Task: estimate the ML-r2SCAN meta-GGA result for a Na/Cd2SeTe (110) Schottky contact.
Answer: specific interfacial energy -2.6 J/m²

Task: estimate the ML-r2SCAN meta-GGA result for a Mo3Si/β-Ga2O3 (100) Schottky contact.
Answer: specific interfacial energy 1.3 J/m²

Task: estimate the ML-r2SCAN meta-GGA result for a CaGe2/ZnO (0001) Schottky contact.
Answer: specific interfacial energy -2.4 J/m²

Task: estimate the ML-r2SCAN meta-GGA result for a NbAu2/AlSb (001) Schottky contact.
Answer: specific interfacial energy 0.8 J/m²

Q: What does ML-r2SCAN meta-GGA give for a TaPd3/CdS (10-10) Schottky contact?
A: The specific interfacial energy is 0.8 J/m².

Q: What does ML-r2SCAN meta-GGA give for an IrO2/Si (110) Schottky contact, with segregated Al?
A: The specific interfacial energy is -5.5 J/m².

Q: What does ML-r2SCAN meta-GGA give for a TiNi3/AlGaAs2 (001) Schottky contact?
A: The specific interfacial energy is 1.2 J/m².

Q: What does ML-r2SCAN meta-GGA give for MoB on CdSe(000-1)?
A: The specific interfacial energy is 1.8 J/m².

Q: What does ML-r2SCAN meta-GGA give for a TaSn2/Ga2AsSb (001) Schottky contact?
A: The specific interfacial energy is 0.8 J/m².

Task: estimate the ML-r2SCAN meta-GGA result for a V3Pd/GaAs (110) Schottky contact.
Answer: specific interfacial energy 0.7 J/m²

Task: estimate the ML-r2SCAN meta-GGA result for an AuGa/InGaAs2 (110) Schottky contact.
Answer: specific interfacial energy 0.6 J/m²

Q: What does ML-r2SCAN meta-GGA give for a NiAs/CdSe (000-1) Schottky contact?
A: The specific interfacial energy is 0.8 J/m².

Task: estimate the ML-r2SCAN meta-GGA result for a ZrZn2/diamond (110) Schottky contact.
Answer: specific interfacial energy 3.3 J/m²

Q: What does ML-r2SCAN meta-GGA give for a ReO3/InGaAs2 (110) Schottky contact?
A: The specific interfacial energy is -0.8 J/m².

Task: estimate the ML-r2SCAN meta-GGA result for a Pd5B2/diamond (111) Schottky contact.
Answer: specific interfacial energy 3.7 J/m²

Task: estimate the ML-r2SCAN meta-GGA result for a Ni4B3/ZnSe (001) Schottky contact.
Answer: specific interfacial energy 1.6 J/m²

Task: estimate the ML-r2SCAN meta-GGA result for Ta2Si on Ga2AsSb(001).
Answer: specific interfacial energy 1.3 J/m²

Q: What does ML-r2SCAN meta-GGA give for a PtSn4/GaN (10-10) Schottky contact?
A: The specific interfacial energy is 1.4 J/m².

Q: What does ML-r2SCAN meta-GGA give for a MgIn/InAlAs2 (001) Schottky contact?
A: The specific interfacial energy is 0.2 J/m².

Q: What does ML-r2SCAN meta-GGA give for an YSb/O-terminated diamond (111) Schottky contact?
A: The specific interfacial energy is -5.0 J/m².

Q: What does ML-r2SCAN meta-GGA give for a HfAl3/BP (001) Schottky contact?
A: The specific interfacial energy is 1.5 J/m².

Task: estimate the ML-r2SCAN meta-GGA result for a Pd3Sn/AlSb (001) Schottky contact.
Answer: specific interfacial energy 0.0 J/m²

Task: estimate the ML-r2SCAN meta-GGA result for a Cr/Si (110) Schottky contact.
Answer: specific interfacial energy 0.9 J/m²

Q: What does ML-r2SCAN meta-GGA give for a CrP2/Ge (100) Schottky contact?
A: The specific interfacial energy is 1.3 J/m².